A fitted model's guesses for real and hypothetical materials (not first-principles results)

We ran ML-r2SCAN+rVV10 on rhombohedral La$_{8}$Ge$_{3}$PS$_{4}$ in R$\bar{3}$m, #166 and found that its absorption cross section per unit volume of a small sphere in water from 700 to 1350 nm is 7.81 μm²/μm³.